Surrogate-model predictions

Compound	Functional	Remark	Ideal work of separation [J/m^2]
Mo₂B(211) grown on Ta₂B(211)	ML-estimated r2SCAN+rVV10	-	5.69
Pnma ZrPtGe(001) on Fm-3m NaH(100)	ML-estimated r2SCAN+rVV10	this method failed a lab check: work of separation	1.32
TaC(100) grown on LaMg(100)	ML-estimated r2SCAN+rVV10	-	2.01
Ti₂AlC(0001) grown on ThIr₅(11-21)	ML-estimated r2SCAN+rVV10	-	5.43
Nb(110) grown on Cu₂CdGeTe₄(110)	ML-estimated r2SCAN+rVV10	this method failed a lab check: work of separation	2.64
BaBiO₃(10-1) grown on MgH₂(100)	ML-estimated r2SCAN+rVV10	-	1.22
YZn(100) grown on TiGe₂(010)	ML-estimated r2SCAN+rVV10	-	2.68
Bi₂Ru₂O₇(111) grown on Sb₂Te₃(0001)	ML-estimated r2SCAN+rVV10	this method failed a lab check: work of separation	0.63
CsCuO(100) grown on LaYO₃(001)	ML-estimated r2SCAN+rVV10	-	0.78
ZrSiSe(001) grown on SrCO₃(101)	ML-estimated r2SCAN+rVV10	this method failed a lab check: work of separation	0.28
Al-terminated Ti₃AlC₂(0001) (312 MAX type) covered by Ca(001)	ML-estimated r2SCAN+rVV10	this method has passed no lab check, and failed one on pairs that react	1.68
Fm-3m TbTe(100) on P2/c ZnWO4(010)	ML-estimated r2SCAN+rVV10	this method failed a lab check: work of separation	0.96
WSi₂(110) (molybdenum disilicide type) covered by Os(0001)	ML-estimated r2SCAN+rVV10	this method has passed no lab check, and failed one on pairs that react	4.88
R-3m Ge4As2Te7(0001) on P-3m1 SrMg2N2(0001)	ML-estimated r2SCAN+rVV10	-	0.55
In(101) on Ta2B(101) (CuAl2 structure)	ML-estimated r2SCAN+rVV10	this method has passed no lab check, and failed one on pairs that react	2.77
LaRh₂(111) grown on V₅Si₃(110)	ML-estimated r2SCAN+rVV10	-	3.16
I4/m Ta4N5(001) on Cmcm TiSi2(010)	ML-estimated r2SCAN+rVV10	-	3.19
NiSb(0001) grown on AlB₂(0001)	ML-estimated r2SCAN+rVV10	-	3.53
R-3m NaLuS2(10-14) on Pnma CaH2(011)	ML-estimated r2SCAN+rVV10	-	0.8
P63/mmc Cd(10-11) on Cmcm ZrSi(010)	ML-estimated r2SCAN+rVV10	-	1.84
I4/m Ta4N5(100) on P-3m1 SrMg2As2(10-11)	ML-estimated r2SCAN+rVV10	this method failed a lab check: work of separation	1.3
InF₃(10-14) grown on ZnAs₂(100)	ML-estimated r2SCAN+rVV10	-	0.93
HfTe₃(001) grown on PtSb(10-10)	ML-estimated r2SCAN+rVV10	-	0.39
HoRh(111) grown on AlAs(111)B	ML-estimated r2SCAN+rVV10	this method failed a lab check: work of separation	2.77